# Machine-learning estimates (not calculations)

We ran ML-r2SCAN+rVV10 with HSE06 band edges on cubic NaF(100) on tetragonal Cu$_2$CdSiTe$_4$(001) and found that its band offset VBM(film) − VBM(substrate) is -4.66 eV.
When cubic RbF(100) on orthorhombic TiP$_2$S$_6$(100) is calculated with ML-r2SCAN+rVV10 with HSE06 band edges, the band offset VBM(film) − VBM(substrate) is -0.75 eV.
When 4H SiC(11$\bar{2}$0) on cubic BaSnO$_3$(100) is calculated with ML-r2SCAN+rVV10 with HSE06 band edges, the band offset VBM(film) − VBM(substrate) is 2.26 eV.
When cubic BaZrO$_3$(100) on tetragonal SnO$_2$(110), fit 2 is calculated with ML-r2SCAN+rVV10 with HSE06 band edges, the band offset VBM(film) − VBM(substrate) is 0.81 eV.
When rhombohedral KLaO$_2$(10$\bar{1}$4) on tetragonal HfO$_2$(100) is calculated with ML-r2SCAN+rVV10 with HSE06 band edges, the band offset VBM(film) − VBM(substrate) is 0.15 eV.
We ran ML-r2SCAN+rVV10 with HSE06 band edges on cubic GaAs(110) on 2H-AgAlO$_2$(10$\bar{1}$0) and found that its band offset VBM(film) − VBM(substrate) is 1.91 eV.
We ran ML-r2SCAN+rVV10 with HSE06 band edges on cubic PbS(100) on cubic Sn(111) and found that its band offset VBM(film) − VBM(substrate) is -0.51 eV.
We ran ML-r2SCAN+rVV10 with HSE06 band edges on cubic GaSb(100) on α-GaGeTe(0001) and found that its band offset VBM(film) − VBM(substrate) is 0.76 eV.
We ran ML-r2SCAN+rVV10 with HSE06 band edges on cubic AlAs(110) on cubic SiGe(110) and found that its band offset VBM(film) − VBM(substrate) is -1.07 eV.
When rhombohedral NaHF$_2$(01$\bar{1}$2) on monoclinic Rb$_2$PaF$_7$(11$\bar{1}$) is calculated with ML-r2SCAN+rVV10 with HSE06 band edges, the band offset VBM(film) − VBM(substrate) is -0.54 eV.
When P4/nmm PrOI(001) on P-4m2 AlGaAs2(001) [zincblende (100)] is calculated with ML-r2SCAN+rVV10 with HSE06 band edges (remark: 4f levels left out), the band offset VBM(film) − VBM(substrate) is -2.14 eV.
When Pm-3m RbCaF3(110) on P63/mmc CuAlO2(11-20) is calculated with ML-r2SCAN+rVV10 with HSE06 band edges, the band offset VBM(film) − VBM(substrate) is -4.67 eV.
We ran ML-r2SCAN+rVV10 with HSE06 band edges on monoclinic LaTaO$_4$(100) on monoclinic Ga$_2$O$_3$(100) and found that its band offset VBM(film) − VBM(substrate) is 0.00 eV.
We ran ML-r2SCAN+rVV10 with HSE06 band edges on tetragonal AgInSe$_2$(110) on M'-GdTaO$_4$(001) (remark: 4f levels left out) and found that its band offset VBM(film) − VBM(substrate) is 2.88 eV.
We ran ML-r2SCAN+rVV10 with HSE06 band edges on rock-salt KI(110) on olivine-type BeAl$_2$O$_4$(010) and found that its band offset VBM(film) − VBM(substrate) is 1.96 eV.
We ran ML-r2SCAN+rVV10 with HSE06 band edges on columbite CaNb$_2$O$_6$(010) on orthorhombic Gd$_3$GaO$_6$(110) (remark: 4f levels left out) and found that its band offset VBM(film) − VBM(substrate) is -0.87 eV.
When trigonal SiO$_2$(01$\bar{1}$1) on monoclinic Zn$_3$Mo$_2$O$_9$(10$\bar{2}$) is calculated with ML-r2SCAN+rVV10 with HSE06 band edges, the band offset VBM(film) − VBM(substrate) is -1.21 eV.
We ran ML-r2SCAN+rVV10 with HSE06 band edges on trigonal PtS$_2$(0001) on tetragonal SnO$_2$(100) and found that its band offset VBM(film) − VBM(substrate) is 2.83 eV.
We ran ML-r2SCAN+rVV10 with HSE06 band edges on tetragonal GeO$_2$(110) on cubic SrF$_2$(111) and found that its band offset VBM(film) − VBM(substrate) is 1.90 eV.
We ran ML-r2SCAN+rVV10 with HSE06 band edges on cubic YN(100) on trigonal BeF$_2$(10$\bar{1}$1) and found that its band offset VBM(film) − VBM(substrate) is 6.41 eV.
We ran ML-r2SCAN+rVV10 with HSE06 band edges on P213 RuSi(100) on P63/mmc LiNbO2(0001) and found that its band offset VBM(film) − VBM(substrate) is -0.11 eV.
We ran ML-r2SCAN+rVV10 with HSE06 band edges on RbLaS2(10-14) on La2SiO5(10-1) and found that its band offset VBM(film) − VBM(substrate) is 1.50 eV.
We ran ML-r2SCAN+rVV10 with HSE06 band edges on P63mc AlN(10-10) on R-3m Ba3V2O8(0001) and found that its band offset VBM(film) − VBM(substrate) is 2.42 eV.
When rhombohedral RbNdSe$_2$(10$\bar{1}$1) on cubic BaSnO$_3$(110), fit 2 is calculated with ML-r2SCAN+rVV10 with HSE06 band edges (remark: 4f levels left out), the band offset VBM(film) − VBM(substrate) is 2.18 eV.